Neural-network predictions (not calculations)

Calculations on monoclinic Nd4P3O in P2/c with ML-r2SCAN+rVV10 (remark: 4f moments left out) yield a magnetic moment of 0.000 μB per atom. With ML-DFT (r2SCAN), we obtain for triclinic NbAg5SeS4 in P1 a magnetic moment of 0.000 μB per atom. Calculations on BaZnTeO5 in C2/c with ML-r2SCANh yield a magnetic moment of 0.000 μB per atom. With ML-DFT (r2SCAN), we obtain for triclinic ZnGa2Te4 in P1 a magnetic moment of 0.000 μB per atom.